A fitted model's guesses for known or invented materials (not first-principles results)

[ML-r2SCAN+rVV10] Bi1 Se2 Y1 in P-3m1, neutral Y vacancy, Y-rich regime: defect formation energy = 5.65 eV
[ML-r²SCAN] Hf3 Pb4 Sn4 in I-42m, neutral Sn vacancy, Sn-rich regime: defect formation energy = 1.69 eV
[ML-r2SCAN+rVV10] Ge3 Sr1 Te4 in Pm, neutral Te vacancy, Te-rich regime: defect formation energy = 1.90 eV
[ML-r²SCAN] Si9O4N6 in P21, neutral N vacancy, N-rich: defect formation energy = 5.76 eV
[ML-r²SCAN] Mn2 O5 V1 in Pbam, neutral O vacancy, O-rich regime: defect formation energy = 3.33 eV
[ML-r²SCAN] Co1 Hf2 Ir1 in Cmme, neutral Ir vacancy, Ir-rich regime: defect formation energy = 3.14 eV
[ML-r²SCAN] Ta4VS8 in P63/mmc, neutral Ta vacancy, Ta-rich: defect formation energy = 4.73 eV
[ML-r²SCAN] Ba1 Cu1 Pd1 in Pnma, neutral Cu vacancy, Cu-rich regime: defect formation energy = 0.09 eV
[ML-r²SCAN] Mg1 Na2 Se4 Si1 in Pmn21, neutral Se vacancy, Se-rich regime: defect formation energy = 2.73 eV
[ML-r²SCAN] O3 S1 Sr1 in Pm-3m, neutral O vacancy, O-rich regime: defect formation energy = 2.92 eV
[ML-r²SCAN] Ca2 La4 N3 Sc1 Ti2 in I-4, neutral N vacancy, N-rich regime: defect formation energy = 4.22 eV
[ML-r²SCAN] Fe4 Sb1 in Pm-3m, neutral Fe vacancy, Fe-rich regime: defect formation energy = 0.54 eV
[ML-r²SCAN] O1 P3 in Pm-3m, neutral P vacancy, P-rich regime: defect formation energy = -0.59 eV
[ML-r²SCAN] O13 Pb4 Tc4 in F-43m, neutral O vacancy, O-rich regime: defect formation energy = 2.77 eV
[ML-r²SCAN] BiSSe in I4/mmm, neutral S vacancy, S-rich: defect formation energy = 0.74 eV
[ML-r²SCAN] Ag6 Mg1 Sc5 in Immm, neutral Ag vacancy, Ag-rich regime: defect formation energy = 1.35 eV
[ML-r2SCAN+rVV10] Ge1 Li2 Te3 in C222, neutral Li vacancy, Li-rich regime: defect formation energy = 2.40 eV
[ML-r²SCAN] Ni9 Rh1 W2 in P4/mmm, neutral W vacancy, W-rich regime: defect formation energy = 0.62 eV
[ML-HSE06+D3] Ge2 Pa1 Se6 Y1 in R3, neutral Se vacancy, Se-rich regime: defect formation energy = 2.87 eV
[ML-r2SCAN+rVV10] Cd1 Cu2 Se3 Sn1 Te1 in Cm, neutral Cu vacancy, Cu-rich regime: defect formation energy = 0.25 eV
[ML-r²SCAN] As1 Li1 Sc1 Se4 Tl1 in P1, neutral Se vacancy, Se-rich regime: defect formation energy = 1.25 eV
[ML-r²SCAN] Ag2 Ba3 N1 in C2/c, neutral N vacancy, N-rich regime: defect formation energy = 1.23 eV
[ML-r2SCAN+rVV10] Ca7Mg2Sb2Se6 in Cc, neutral Se vacancy, Se-rich: defect formation energy = 5.01 eV
[ML-r²SCAN] Ca1 Na1 P1 in P4/nmm, neutral Ca vacancy, Ca-rich regime: defect formation energy = 3.99 eV
[ML-r²SCAN] Co3Al2Si3O12 garnet, neutral O vacancy, O-rich regime: defect formation energy = 5.95 eV
[ML-r2SCAN+rVV10] Y3SbTe2 in C2/c, neutral Te vacancy, Te-rich: defect formation energy = 4.05 eV
[ML-r²SCAN] Cr5Ta3N4 in P4mm, neutral Cr vacancy, Cr-rich: defect formation energy = 0.91 eV
[ML-r²SCAN] Nd1 Rh1 Se1 in P63/mmc, neutral Se vacancy, Se-rich regime: defect formation energy = 3.82 eV
[ML-r²SCAN] As3 Ge1 P13 Si1 Sr2 in Cmc21, neutral Sr vacancy, Sr-rich regime: defect formation energy = 5.49 eV
[ML-r²SCAN] MgZnSi2O6 in C2, neutral Zn vacancy, Zn-rich: defect formation energy = 7.33 eV
[ML-r²SCAN] Co2 Cu3 La1 in Cmmm, neutral La vacancy, La-rich regime: defect formation energy = 3.26 eV
[ML-r²SCAN] Pu3Zr5N8 in P312, neutral N vacancy, N-rich: defect formation energy = 3.59 eV